A fitted model's guesses for possibly hypothetical materials.

Q: What does ML-r2SCAN+rVV10 give for the (103) face of Sn<sub>2</sub>MgHf<sub>2</sub>Te<sub>2</sub>P<sub>2</sub> [P4/mmm, No. 123]?
A: The E<sub>vac</sub> − E<sub>F</sub> is 4.18 eV.

Q: What does ML-r2SCAN+rVV10 give for Fm-3m Cu(111)/P-4m2 InGaAs<sub>2</sub>(100) [zincblende (110)] (remark: this method failed a lab check)?
A: The interface separation energy is 1.67 J m⁻².

Q: What does ML-r2SCAN+rVV10 with HSE06 band edges give for Br vacancy in Ba(OBr)F [C2/m] (remark: further charges may be stable)?
A: The charge-state transition level (-1/0) referenced to the VBM is 3.53 eV.

Task: estimate the ML-r2SCAN result for a neutral Cu vacancy in CsCuMoS4 [I-4] (Cu-rich).
Answer: E<sub>f</sub> 1.71 eV

Task: estimate the ML-r2SCAN+rVV10 result for the (015) face of ordered NbAg<sub>3</sub>Te<sub>2.4</sub>Se<sub>1.6</sub> [Amm2, No. 38].
Answer: E<sub>vac</sub> − E<sub>VBM</sub> 5.01 eV

Task: estimate the ML-r2SCAN result for C<sub>11</sub>H<sub>14</sub>BrNO<sub>3</sub>S [P-1, No. 2].
Answer: hole effective mass 10.4 m₀

Q: What does ML-r2SCAN with hybrid band edges give for amorphous Al<sub>0.7</sub>La<sub>0.3</sub>O<sub>1.09</sub>N<sub>0.27</sub> on top of GaN (remark: a learned potential made the glass; this method failed a lab check)?
A: The electron injection barrier is 1.87 eV.

Q: What does ML-r2SCAN+rVV10 give for NiN<sub>2</sub>O<sub>2</sub>F<sub>4</sub> [R3, No. 146]?
A: The estimated E<sub>g</sub> is 1.07 eV.